Machine-learning estimates, not calculations

When As(0001) [R$\bar{3}$m] deposited on Bi$_{2}$O$_{2}$Se(112) [I4/mmm] is calculated with ML-estimated r2SCAN+rVV10 (remark: this method failed a lab check: work of separation), the work of separation is 0.44 J/m².

We ran ML-estimated r2SCAN+rVV10 on Pnnm CrB4(101) on P-4m2 Ga2AsP(100) [zincblende (110)] (remark: this method failed a lab check: work of separation) and found that its work of separation is 1.73 J/m².